Calculated results with some random noise added

When Nb on Hf's site next to Si on Hf's site in monoclinic HfO2 in P21/c is calculated with approximate HSE06, the binding energy (Nb<sub>Hf</sub><sup>+1</sup> + Si<sub>Hf</sub><sup>+1</sup> -> (Nb<sub>Hf</sub>-Si<sub>Hf</sub>)<sup>+2</sup>, isolated defects minus complex) is 1.01 eV.